Estimated by a model fitted to DFT

Q: What does surrogate r2SCAN+rVV10 give for TaSe3(001)/ScGe(010)?
A: The work of separation is 1.4 J/m².

Q: What does surrogate r2SCAN+rVV10 give for R-3m CuCrO2(1-102) on F-43m AlSb(100)?
A: The work of separation is 1.3 J/m².

Task: estimate the surrogate r2SCAN+rVV10 result for R-3m PdCoO2(0001) on P-3m1 SnSe2(0001) (remark: this method failed a lab check: work of separation).
Answer: work of separation 2.6 J/m²

Q: What does surrogate r2SCAN+rVV10 give for Cmmm Nb5B6(010) on Pm-3m BaZrO3(100) (remark: this method failed a lab check: work of separation)?
A: The work of separation is 2.1 J/m².

Task: estimate the surrogate r2SCAN+rVV10 result for ZrTe3(001)/YIr2(100).
Answer: work of separation 1.8 J/m²

Q: What does surrogate r2SCAN+rVV10 give for Fm-3m Co2MnGa(110) on R-3 CaSnO3(01-12) (remark: this method failed a lab check: work of separation)?
A: The work of separation is 1.8 J/m².

Q: What does surrogate r2SCAN+rVV10 give for Ti(0001)/LuNbO4(110) (remark: this method failed a lab check: work of separation)?
A: The work of separation is 2.2 J/m².

Task: estimate the surrogate r2SCAN+rVV10 result for rock salt-type NaCl(001) covered by CuZn(110) (remark: this method failed a lab check: a work of adhesion's change between two substrates).
Answer: work of separation 0.4 J/m²

Task: estimate the surrogate r2SCAN+rVV10 result for LuS(100)/Ti3InN(100).
Answer: work of separation 1.7 J/m²

Q: What does surrogate r2SCAN+rVV10 give for Ti(0001)/TmTl(111)?
A: The work of separation is 2.7 J/m².

Task: estimate the surrogate r2SCAN+rVV10 result for AgScO2(0001)/CaF2(111).
Answer: work of separation 0.4 J/m²

Task: estimate the surrogate r2SCAN+rVV10 result for Pnma Sn2S3(101) on Fm-3m CeO2(110).
Answer: work of separation 0.7 J/m²

Q: What does surrogate r2SCAN+rVV10 give for Pm-3m SrHg(110) on Pbcm CaNb2O4(010) (remark: this method failed a lab check: work of separation)?
A: The work of separation is 1.1 J/m².

Task: estimate the surrogate r2SCAN+rVV10 result for Ge(111)/hexagonal CdS(0001)A.
Answer: work of separation 1.2 J/m²

Task: estimate the surrogate r2SCAN+rVV10 result for hexagonal C(0001)/Sb2Te(0001).
Answer: work of separation 0.3 J/m²

Q: What does surrogate r2SCAN+rVV10 give for ζ-Fe2N-type Mo2C(101) covered by Ru(0001) (remark: this method has passed no lab check, and failed one on pairs that react)?
A: The work of separation is 4.6 J/m².

Q: What does surrogate r2SCAN+rVV10 give for V2MoO8(010)/SrWO4(001)?
A: The work of separation is 0.8 J/m².

Task: estimate the surrogate r2SCAN+rVV10 result for W2B(101)/InGaSb2(001) [zincblende (100)] (remark: this method failed a lab check: work of separation).
Answer: work of separation 2.6 J/m²

Task: estimate the surrogate r2SCAN+rVV10 result for Zn(0001) on Cu2O(111) (cuprite structure) (remark: this method failed a lab check: a work of adhesion's change between two substrates).
Answer: work of separation 1.3 J/m²

Q: What does surrogate r2SCAN+rVV10 give for MgSiAs2(100)/CuGaS2(101)?
A: The work of separation is 1 J/m².

Q: What does surrogate r2SCAN+rVV10 give for Ta(110)/Rb3AuO(110) (remark: this method failed a lab check: work of separation)?
A: The work of separation is 0.3 J/m².

Task: estimate the surrogate r2SCAN+rVV10 result for Pm-3m CuAu3(110) on P63/mmc Sm(0001).
Answer: work of separation 3.3 J/m²

Q: What does surrogate r2SCAN+rVV10 give for MgPd(110)/NbAs(001)?
A: The work of separation is 3 J/m².

Q: What does surrogate r2SCAN+rVV10 give for SrSiO3(11-1)/K2PtS2(001)?
A: The work of separation is 0.3 J/m².

Task: estimate the surrogate r2SCAN+rVV10 result for Pm-3m PdCu3(100) on F-43m ZnTe(110) (remark: this method failed a lab check: work of separation).
Answer: work of separation 1.4 J/m²

Task: estimate the surrogate r2SCAN+rVV10 result for CoGe(110)/hexagonal MoS2(0001) (remark: this method failed a lab check: work of separation).
Answer: work of separation 0.8 J/m²

Task: estimate the surrogate r2SCAN+rVV10 result for Ti2GaC(0001)/MgB4(001) (remark: this method failed a lab check: work of separation).
Answer: work of separation 4.8 J/m²

Q: What does surrogate r2SCAN+rVV10 give for K3OI(100)/Ba3SiO5(001)?
A: The work of separation is 1 J/m².

Q: What does surrogate r2SCAN+rVV10 give for LaS(100)/Y2C3(100)?
A: The work of separation is 1.3 J/m².

Q: What does surrogate r2SCAN+rVV10 give for P63/mmc V2AlC(0001) on P4/mbm Hf3Si2(100)?
A: The work of separation is 4.2 J/m².

Task: estimate the surrogate r2SCAN+rVV10 result for DyNiSb(110)/B6As(10-11).
Answer: work of separation 2.5 J/m²

Q: What does surrogate r2SCAN+rVV10 give for YPt3(111)/AgCoO2(0001) (remark: this method failed a lab check: work of separation)?
A: The work of separation is 2.8 J/m².